{"formula": "non-crystalline Hf24.2Ta5La4O66.8", "xc": "ML-r2SCAN+rVV10", "remark": "a learned potential made the glass", "Young's modulus [GPa]": 131}
{"formula": "amorphous iron-cobalt-nickel-boron (77 at.% Fe, 12 at.% Co, 5 at.% Ni and 6 at.% B)", "xc": "ML-DFT-r2SCAN", "remark": "a learned potential made the glass; the modulus is about 15% above a fully relaxed glass's", "Young's modulus [GPa]": 151}
{"formula": "non-crystalline (Ge0.78Ti0.12Si0.1)O2", "xc": "ML-r2SCAN+rVV10", "remark": "a learned potential made the glass", "Young's modulus [GPa]": 45.9}
{"formula": "non-crystalline Ti21.7Ge9.1Y3O66.2", "xc": "ML-r2SCAN+rVV10", "remark": "a learned potential made the glass", "Young's modulus [GPa]": 103}
{"formula": "non-crystalline Al28.6Ba4.8Si4.8Zr1.6O60.3", "xc": "ML-r2SCAN+rVV10", "remark": "a learned potential made the glass", "Young's modulus [GPa]": 106}
{"formula": "non-crystalline Al27.7Sn10.2O62", "xc": "ML-r2SCAN+rVV10", "remark": "a learned potential made the glass", "Young's modulus [GPa]": 158}
{"formula": "non-crystalline Y16.8Al13.8Zr7.8Si4.7O28.4N28.4", "xc": "ML-r2SCAN+rVV10", "remark": "a learned potential made the glass", "Young's modulus [GPa]": 135}
{"formula": "amorphous Zn47Se39Hf14 oxide", "xc": "ML-r2SCAN+rVV10", "remark": "a learned potential made the glass", "Young's modulus [GPa]": 67}
{"formula": "non-crystalline tin-nitrogen-hydrogen (42 at.% Sn, 38 at.% N and 20 at.% H, mass density 2.172 g cm⁻³)", "xc": "ML-r2SCAN+rVV10", "remark": "a learned potential made the glass", "Young's modulus [GPa]": 75}
{"formula": "amorphous tungsten-iron-copper (61 at.% W, 23 at.% Fe and 16 at.% Cu)", "xc": "ML-DFT-r2SCAN", "remark": "a learned potential made the glass; the modulus is about 15% above a fully relaxed glass's", "Young's modulus [GPa]": 182}
{"formula": "amorphous In84Hf14Ag2 oxide", "xc": "ML-r2SCAN+rVV10", "remark": "a learned potential made the glass", "Young's modulus [GPa]": 111}
{"formula": "amorphous Ta75Si14Al11 oxide", "xc": "ML-r2SCAN+rVV10", "remark": "a learned potential made the glass", "Young's modulus [GPa]": 86}
{"formula": "non-crystalline W21.1Mg4.2Hf2.5O72.3", "xc": "ML-r2SCAN+rVV10", "remark": "a learned potential made the glass", "Young's modulus [GPa]": 44.0}
{"formula": "non-crystalline Y16.3Al8.4Si8Ba7.2O60.2", "xc": "ML-r2SCAN+rVV10", "remark": "a learned potential made the glass", "Young's modulus [GPa]": 83}
{"formula": "(TeO2)0.75(TiO2)0.25 glass", "xc": "ML-r2SCAN+rVV10", "remark": "a learned potential made the glass", "Young's modulus [GPa]": 53}
{"formula": "non-crystalline Al21.8P10.9Si2.5O64.9", "xc": "ML-r2SCAN+rVV10", "remark": "a learned potential made the glass", "Young's modulus [GPa]": 93}
{"formula": "amorphous C79Si14Hf7 oxide", "xc": "ML-r2SCAN+rVV10", "remark": "a learned potential made the glass", "Young's modulus [GPa]": 42.9}
{"formula": "non-crystalline germanium-antimony-sulfur (22 at.% Ge, 6 at.% Sb and 72 at.% S)", "xc": "ML-r2SCAN+rVV10", "remark": "a learned potential made the glass", "Young's modulus [GPa]": 13.3}
{"formula": "non-crystalline Al31.1Si8.8O52.4N7.8", "xc": "ML-r2SCAN+rVV10", "remark": "a learned potential made the glass", "Young's modulus [GPa]": 153}
{"formula": "amorphous Fe76B10Sc14", "xc": "ML-DFT-r2SCAN", "remark": "a learned potential made the glass; the modulus is about 15% above a fully relaxed glass's", "Young's modulus [GPa]": 121}
{"formula": "non-crystalline In17.6Ta7.6Ga5.8Sn5O64", "xc": "ML-r2SCAN+rVV10", "remark": "a learned potential made the glass", "Young's modulus [GPa]": 109}
{"formula": "non-crystalline Zr11.6Sn11.6Zn9.7In4.5O62.7", "xc": "ML-r2SCAN+rVV10", "remark": "a learned potential made the glass", "Young's modulus [GPa]": 120}
{"formula": "non-crystalline B28.2Ti12.1O45.9N13.7", "xc": "ML-r2SCAN+rVV10", "remark": "a learned potential made the glass", "Young's modulus [GPa]": 81}
{"formula": "amorphous Sb34Ge22Sn11S33", "xc": "ML-r2SCAN+rVV10", "remark": "a learned potential made the glass", "Young's modulus [GPa]": 34.3}